Surrogate-model predictions

α-quartz SiO$_2$, nitrogen hopping between interstitial positions, charge state 0; surrogate DFT-HSE06; migration barrier 1.39 eV